Estimated by a model fitted to DFT

Pm-3m VTc(100) on top of I-4 ZnAl2Te4(100) by ML-r²SCAN+rVV10 (remark: this method failed a lab check: work of separation) -> work of separation 2.01 J m-2
I41md TaP(001) on F-43m ZnSe(110) by ML-r²SCAN+rVV10 (remark: this method failed a lab check: work of separation) -> work of separation 2.32 J m-2
Mo(110)–rock salt-type VC(110) interface by ML-r²SCAN+rVV10 (remark: this method has passed no lab check, and failed one on pairs that react) -> work of separation 5.42 J m-2
R-3m Y2C(0001) on top of Pnma Nb2C(201) by ML-r²SCAN+rVV10 -> work of separation 2.8 J m-2
Pm-3m FeRh(110) on top of P63/mmc NiAs(10-10) by ML-r²SCAN+rVV10 -> work of separation 2.67 J m-2
Pnma LaYO3(001) on top of Fddd InOF(101) by ML-r²SCAN+rVV10 -> work of separation 2.03 J m-2
P63/mmc Pr(0001) on top of P63mc ZnS(10-10) [4H polytype] by ML-r²SCAN+rVV10 (remark: this method failed a lab check: work of separation) -> work of separation 1.91 J m-2
I4/mmm MoSi2(001) on top of P42/mnm IrO2(110) by ML-r²SCAN+rVV10 -> work of separation 4.14 J m-2